Estimates for ideal, clean interfaces

crystal	functional	remark	work of separation per unit area [J/m²]
tetragonal FePt(100) on a rhombohedral ZnSnF6(01-12) substrate	ML-estimated r²SCAN+rVV10	this method failed a lab check: work of separation	0.93